Machine-learning estimates, not calculations

Formula, Functional, Remark, Ideal work of separation (W_sep) [J/m²]
Os(0001) in contact with α-silicon nitride-structured Si₃N₄(0001), ML-r2SCAN+rVV10, this method failed its lab check, 2.19